Surrogate-model predictions for materials that may not exist (not simulated directly).

With ML-r2SCAN+rVV10, we obtain for CaNb2O4 (010)/V2O5 (001) (remark: this method failed a lab check) a work per unit area to separate the interface into two free surfaces of 1.89 J m-2.